Sc2Ga2CuRu (space group R32) by ML-DFT (r2SCAN) (remark: without LO-TO splitting) => highest optical phonon frequency at Γ 265 cm^-1
cubic Ti2CoS4 (space group #227) by ML-DFT (r2SCAN) (remark: without LO-TO splitting) => highest optical phonon frequency at Γ 383 cm^-1
Cs2TeO4 (space group Pnna) by ML-DFT (r2SCAN) (remark: without LO-TO splitting) => highest optical phonon frequency at Γ 790 cm^-1
orthorhombic MgRaSiS4 (space group #40) by ML-r2SCAN+rVV10 (remark: without LO-TO splitting) => highest optical phonon frequency at Γ 544 cm^-1
triclinic TaMn7Na32O32 (space group #1) by ML-r2SCAN+U (remark: without LO-TO splitting) => highest optical phonon frequency at Γ 744 cm^-1
hexagonal InAgSiSe4 (space group #189) by ML-DFT (r2SCAN) (remark: without LO-TO splitting) => highest optical phonon frequency at Γ 456 cm^-1
triclinic AlZnCd2Ge2As5S (space group #1) by ML-HSEsol (remark: without LO-TO splitting) => highest optical phonon frequency at Γ 389 cm^-1
tetragonal Mg3Y2Ge3O12 (space group #142) by ML-DFT (r2SCAN) (remark: without LO-TO splitting) => highest optical phonon frequency at Γ 832 cm^-1